Wherever a method is named below, the value is a machine-learned estimate of what it would give, not a calculation or measurement. Some random noise has been added.

The ML-r2SCAN prediction for the dopant segregation energy (best interface site relative to the semiconductor interior, negative if the interface is preferred) of a single Pt interstitial at the buried interface of amorphous Al2Hf2O7-covered Si(001) (remark: an idealized interface; a learned potential made the glass) is -0.7 eV.
System: Sb(0001) on wurtzite-type ZnO(10-10) with 10.9 atoms/nm² of Cr trapped beneath the film (remark: not checked against measurements); functional: ML-r2SCAN; relaxed work of separation: about 1.3 J/m2.
According to ML-HSE06, the pair binding energy (energy of the isolated neutral defects minus that of the neutral pair) for a pair of adjacent defects in β-Si3N4 comprising an extra Sc atom between lattice sites and an extra Zr atom between lattice sites equals 0.4 eV.
The short answer is that the ML-HSE06 association energy (energy released on pairing, with all species neutral) for C occupying one Si site and one Ni atom in an interstitial position in adjacent positions in the SiGe lattice is 0.5 eV.
For the relaxed separation work (lower of the values for leaving the impurity on the film or on the substrate) of a layer of Sb(0001) on a substrate of B-ended ScB2(11-21) (aluminium diboride structure) with O at 2.17 monolayer coverage sandwiched between them (remark: not checked against measurements), ML-r2SCAN yields about 0.14 J/m².
Modelling H occupying one O site and F on the O sublattice on neighbouring sites in GeO2 (P42/mnm) with ML-HSE06, one finds that the association energy (energy released on pairing, with all species neutral) is 1.3 eV.
Within the ML-HSE06 approximation, the binding energy (neutral pair relative to its separate neutral parts, positive if bound) for the O interstitial and a single Pt atom replacing Ga on neighbouring sites in zinc-blende GaAs takes the value 0.8 eV.
This section concerns Sb occupying one O site paired with In on the Zr sublattice at nearest-neighbour distance in Hf0.5Zr0.5O2 in hafnia's polar orthorhombic form, with Hf and Zr in alternate (001) planes, whose binding energy (drop in energy from two distant neutral defects to one neutral pair) in ML-HSE06 is 2.4 eV.
